Output of a DFT surrogate

formula & space group & case & theory & remark & result \\
\hline
Fe$_6$Ag$_3$Ge$_3$Br$_{25}$Cl$_2$ & C2/m, monoclinic & - & ML-r²SCAN+rVV10 & - & CBM effective mass 10.0 m₀ \\
Np$_3$Mn$_3$Cr$_{11}$Pb$_3$Cl$_3$O$_{30}$ & C2/c, monoclinic & - & ML-r²SCAN+U & - & formation energy per atom -2.40 eV/atom \\
silver chromium titanium sulfide (AgCrTiS$_4$) & P2/m, monoclinic & - & ML-r²SCAN & - & clamped-ion permittivity ε$_∞$ computed with the r2SCAN functional 13.4 \\
CsRbAgBiBr6 & P2 & - & ML-HSE06 & - & predicted E$_g$ 2.65 eV \\
tetragonal SrO$_2$(001)/c-BN(100) stack & - & - & ML-r²SCAN+rVV10 with HSE06 band edges & - & E$_v$(SrO$_2$) - E$_v$(BN) 0.23 eV \\
KTi3Sb5 & P6/mmm & - & ML-r²SCAN+rVV10 & - & bulk modulus B 33.4 GPa \\
Nb$_{24.6}$Si$_{4.7}$O$_{70.8}$ glass & - & - & ML-r²SCAN with HSE06's shift & a learned potential made the glass; this method failed a lab check & predicted Tauc band gap 4.24 eV \\
GaAs/Al$_x$Ga$_{1-x}$As (x = 0.375) heterojunction, (001) orientation, at the in-plane lattice constant of InP & - & - & ML-HSE06 + SOC & this method failed a lab check & E$_v$(GaAs) - E$_v$(Al$_{0.375}$Ga$_{0.625}$As) 0.21 eV \\
H-terminated diamond(110)–CaBi$_2$ interface & - & - & ML-r²SCAN with HSE06 band edges & this method failed a lab check & n-type Schottky barrier 4.56 eV \\
LaNi$_3$MoS$_2$O$_{14}$ & P$\bar{1}$, triclinic & - & ML-r²SCAN+U & - & bulk modulus B 91 GPa \\
Zr & P6/mmm & dilute Al solute & ML-r²SCAN & - & solution energy relative to the elemental solute -0.75 eV \\
potassium calcium neptunium oxide (K$_3$Ca$_2$NpO$_6$) & C2/m, monoclinic & - & ML-r²SCAN & - & CBM effective mass 16.7 m₀ \\
rubidium lithium antimonide (Rb$_2$LiSb) & Cmcm, orthorhombic & - & ML-r²SCAN & - & effective mass of holes 3.5 m₀ \\
Al$_3$Sc(111)/Sc$_2$Si$_2$O$_7$(110) & - & - & ML-r²SCAN+rVV10 with HSE06 band edges & - & n-type Schottky barrier 1.51 eV \\
In$_x$Ga$_{1-x}$P (x = 0.125)/Al$_x$Ga$_{1-x}$P (x = 0.5) heterojunction, (001) orientation, at the in-plane lattice constant of Al$_{0.875}$Ga$_{0.125}$P & - & - & ML-HSE06 + SOC & this method failed a lab check & E$_v$(In$_{0.125}$Ga$_{0.875}$P) - E$_v$(Al$_{0.5}$Ga$_{0.5}$P) 0.35 eV \\
Si$_{20.9}$Al$_9$Mg$_{7.5}$O$_{62.7}$ glass & - & - & an ML model of a learned potential & - & mass density 2.46 g/cm³ \\
Pd3Se & Cmcm & (001) surface & ML-r²SCAN & - & work function Φ 4.77 eV \\
GaGeSb & R$\bar{3}$m, rhombohedral & - & ML-r²SCAN+rVV10 & - & modulus of rigidity (G) 35.4 GPa \\
intermetallic Pd$_5$Cu$_4$Ag & Pmm2, orthorhombic & - & ML-r²SCAN & - & bulk modulus B 166 GPa \\
rubidium tantalum selenide (RbTa$_2$Se$_4$) & C2/m, monoclinic & - & ML-r²SCAN+rVV10 & - & bulk modulus B 48.4 GPa \\
OZn$_{13}$ & Fm$\bar{3}$c, cubic & (100) surface & ML-r²SCAN & - & surface energy γ 0.92 J/m² \\
Hf$_3$Pd on top of a-Al$_2$O$_3$ & - & - & ML-r²SCAN & a learned potential made the glass; this method failed a lab check & effective work function (EWF) 3.72 eV \\
Fm-3m ZrB12(100) on Fm-3m NaBr(100) & - & - & ML-r²SCAN+rVV10 with HSE06 band edges & this method failed a lab check & n-type Schottky barrier 1.95 eV \\
lanthanum indium oxide (LaInO$_3$) & Ibca, orthorhombic & - & ML-HSE06 & - & predicted E$_g$ 3.49 eV \\